Estimates for ideal, clean interfaces

scheelite CaWO4 (001)/rhombohedral RbSmO2 (10-14) interface by surrogate r2SCAN+rVV10 -> work per unit area to separate the interface into two free surfaces 0.8 J/m2
fcc Au (111)/α-Pa (101) interface by surrogate r2SCAN+rVV10 -> work per unit area to separate the interface into two free surfaces 3.5 J/m2
B2 TiRe (100)/wurtz-stannite Cu2ZnSiS4 (110) interface by surrogate r2SCAN+rVV10 (remark: this method failed a lab check: work of separation) -> work per unit area to separate the interface into two free surfaces 2.2 J/m2
R-3m RbLuS2(0001) on F-43m AlAs(110) by surrogate r2SCAN+rVV10 -> work per unit area to separate the interface into two free surfaces 0.2 J/m2
P63/mmc Ta2GaC(0001) on C2/c BiVO4(110) by surrogate r2SCAN+rVV10 (remark: this method failed a lab check: work of separation) -> work per unit area to separate the interface into two free surfaces 2.8 J/m2
Fm-3m Co2MnSn(111) on I4/mcm Hf2Si(211) by surrogate r2SCAN+rVV10 -> work per unit area to separate the interface into two free surfaces 4.5 J/m2
cubic HoTl (110)/rhombohedral KLaO2 (0001) interface by surrogate r2SCAN+rVV10 (remark: this method failed a lab check: work of separation) -> work per unit area to separate the interface into two free surfaces 0.4 J/m2
Si-terminated La2SiO5 (010) (X1 oxyorthosilicate type) with a Pb (111) overlayer by surrogate r2SCAN+rVV10 (remark: this method failed a lab check: a work of adhesion's change between two substrates) -> reversible work per unit area to separate the interface into two free surfaces 0.4 J/m2
rhombohedral PdCoO2 (0001)/orthorhombic ZrPtGe (001) interface by surrogate r2SCAN+rVV10 -> work per unit area to separate the interface into two free surfaces 4.5 J/m2
hexagonal PtSn (10-10)/rock-salt ThP (100) interface by surrogate r2SCAN+rVV10 -> work per unit area to separate the interface into two free surfaces 1.6 J/m2
orthorhombic CoB (001)/monoclinic Ta6S (10-1) interface by surrogate r2SCAN+rVV10 -> work per unit area to separate the interface into two free surfaces 4.5 J/m2
Pa-3 PdAs2(110) on P4/mmm BaNb4O6(001) by surrogate r2SCAN+rVV10 -> work per unit area to separate the interface into two free surfaces 0.9 J/m2
monoclinic Ga2O3 (100)/loellingite FeAs2 (101) interface by surrogate r2SCAN+rVV10 -> work per unit area to separate the interface into two free surfaces 0.8 J/m2
cubic HfB12 (100)/fcc Cu (111) interface by surrogate r2SCAN+rVV10 -> work per unit area to separate the interface into two free surfaces 3.4 J/m2
hexagonal Nb2GaC (10-10)/tetragonal NiF2 (110) interface by surrogate r2SCAN+rVV10 (remark: this method failed a lab check: work of separation) -> work per unit area to separate the interface into two free surfaces 1.2 J/m2
P21/m TaS3(10-2) on P-6m2 LiPd(10-10) by surrogate r2SCAN+rVV10 -> work per unit area to separate the interface into two free surfaces 1.3 J/m2
hexagonal WC (10-10)/B2 TiRe (100) interface by surrogate r2SCAN+rVV10 -> work per unit area to separate the interface into two free surfaces 5.9 J/m2
Pnma PdGe(101) on I4/mmm Ba2ZrS4(001) by surrogate r2SCAN+rVV10 (remark: this method failed a lab check: work of separation) -> work per unit area to separate the interface into two free surfaces 0.9 J/m2
Pm-3m SrTl(111) on C2/m NbTe2(20-1) by surrogate r2SCAN+rVV10 -> work per unit area to separate the interface into two free surfaces 1.2 J/m2
tetragonal CdGeAs2 (101)/cubic BaSnO3 (110) interface by surrogate r2SCAN+rVV10 -> work per unit area to separate the interface into two free surfaces 0.8 J/m2
R-3m PtCoO2(0001) on Fm-3m Co2MnGa(110) by surrogate r2SCAN+rVV10 -> work per unit area to separate the interface into two free surfaces 5.7 J/m2
tetragonal TiGa3 (112)/α-SeO2 (100) interface by surrogate r2SCAN+rVV10 (remark: this method failed a lab check: work of separation) -> work per unit area to separate the interface into two free surfaces 0.9 J/m2
hexagonal K3Sb (10-10)/monoclinic SrBi2O4 (100) interface by surrogate r2SCAN+rVV10 -> work per unit area to separate the interface into two free surfaces 0.2 J/m2
tetragonal FePt (100)/tetragonal Y2BiO2 (103) interface by surrogate r2SCAN+rVV10 -> work per unit area to separate the interface into two free surfaces 2.1 J/m2